Learned estimates of DFT results for known or invented materials (not first-principles results).

SrMg₆Zn₈In₃ intermetallic (space group Amm2, no. 38); ML-r2SCAN; predicted bandgap energy: 0.00 eV